# A fitted model's guesses for real and hypothetical materials (not calculations)

Formula, Symmetry, Functional, Remark, ω_max(Γ) [1/cm]
Heusler AlFeNi2, -, ML-r2SCAN meta-GGA, without LO-TO splitting, 327
As2Te3, C2/m, ML-r²SCAN+rVV10, without LO-TO splitting, 206